Estimated by a model fitted to DFT

Task: estimate the estimated r2SCAN+rVV10 result for tetragonal TaO2(101) on rhombohedral Sb2TeSe2(0001) (remark: this method failed a lab check: work of separation).
Answer: work of separation (WoS) 1 J/m2

Q: What does estimated r2SCAN+rVV10 give for P4/nmm SnO(001) on Cmcm Sr2Ta2O7(010)?
A: The work of separation (WoS) is 0.34 J/m2.

Task: estimate the estimated r2SCAN+rVV10 result for hexagonal V2GaC(10-10) on cubic Cs(110).
Answer: work of separation (WoS) 0.75 J/m2

Q: What does estimated r2SCAN+rVV10 give for Pnma LaRhO3(110) on R-3c LaAlO3(0001)?
A: The work of separation (WoS) is 2.13 J/m2.